rutile iridium oxide (101) covered by fcc aluminum (111); ML-r2SCAN+rVV10 (remark: this method failed a lab check); work of separation: 4.00 J/m²
rhombohedral nickel chloride (0001) covered by tetragonal pentaniobium trisilicide (101); ML-r2SCAN+rVV10 (remark: this method failed a lab check); work of separation: 0.99 J/m²
orthorhombic titanium monosilicide (210) covered by AlB2-type yttrium disilicide (10-11); ML-r2SCAN+rVV10 (remark: this method failed a lab check); work of separation: 1.98 J/m²
orthorhombic potassium trisulfide (110) covered by tetragonal lanthanum oxychloride (001); ML-r2SCAN+rVV10 (remark: this method failed a lab check); work of separation: 0.24 J/m²